Estimates, from a fitted model

Columns: ML-estimated Young's modulus [GPa]; ML-estimated volume per atom [Å³]
Ta2Ge3 (tantalum germanide) | 260, 16.5
Mg3Zr2O7 | 232, 11.1
DyRuP (dysprosium ruthenium phosphide) | 186, 17.3
SmS0.9Se0.1 | 93, 23
Ti0.9Zr0.1B2 (titanium zirconium boride) | 558, 8.8
V0.7Hf0.3N0.88 | 345, 10.0
Sm0.1Dy1.9O3 (samarium dysprosium oxide) [Ia-3, no. 206] | 173, 15.1
GdTa4N5 (gadolinium tantalum nitride) | 395, 11.5